Estimates, from a fitted model

Columns: ML-estimated Debye temperature θ_D [K]; ML-estimated mean atomic volume [Å³]; ML-estimated formation enthalpy [eV atom⁻¹]; ML-estimated thermal conductivity [W/mK]
Al₉CrIn₃Sb₁₄ = 240 29.0 -0.19 3.45
LaAl₂Ir₂C (No. 139) = 311 16.30 -0.76 13.4
KGePd2 = 181 23.3 -0.40 24.8
LuGe2Nd = 286 22.8 -0.93 14.7
GeAg₂O₃ (No. 19) = 229 14.24 -1.03 1.12
EuP₂S₂ = 258 22.7 -1.17 2.30
Y₃Ni₃As₄ = 333 17.59 -1.10 8.2
CaPt₄Zn₈ = 253 16.04 -0.54 36.2